Surrogate-model predictions (not calculations):

formula, space group, method, predicted band gap [eV]
MgGe2O5, P-1, ML-DD-RSH-CAM, 6.43
CaCd2ZnGe4N8, Pc, ML-HSE06+D3, 2.78